Machine-learning estimates:

## Rh2ZnSn2 (P4/mbm)
ML-r2SCAN results
lowest plasmon: 15.0 eV

## Pd7Pt3 (C2/m)
ML-r2SCAN results
lowest plasmon: 16.1 eV

## LaCu2Sn (P63/mmc)
ML-r2SCAN results
lowest plasmon: 12.7 eV

## SrCa2Au (Cmcm)
ML-r2SCAN results
lowest plasmon: 5.5 eV

## ScNiRh2 (P4/mmm)
ML-r2SCAN results
lowest plasmon: 10.4 eV

## BaZr3Bi4 (P4/mbm)
ML-r²SCAN+rVV10 results
lowest plasmon: 13.6 eV

## Sm6As2C (P-1)
ML-r2SCAN results
lowest plasmon: 13.9 eV

## Sc6PdGe5 (Cmmm)
ML-r2SCAN results
lowest plasmon: 15.4 eV

## SrWAs (P-6m2)
ML-r2SCAN results
lowest plasmon: 14.2 eV

## Ti4SeO5 (C2/m)
ML-r²SCAN+U results
lowest plasmon: 7.8 eV

## SrCa2MgGe4 (R-3m)
ML-r2SCAN results
lowest plasmon: 13.0 eV

## MgFeP2 (P4/nmm)
ML-r2SCAN results
lowest plasmon: 20.1 eV

## U3PdCu2B3 (Amm2)
ML-r2SCAN results
lowest plasmon: 16.2 eV

## TaNi4Y3 (P4/mmm)
ML-r2SCAN results
lowest plasmon: 13.6 eV

## Ba3Al8Zn3 (Immm)
ML-r2SCAN results
lowest plasmon: 11.5 eV

## Cr3AuO (Pm-3m)
ML-r2SCAN results
lowest plasmon: 10.2 eV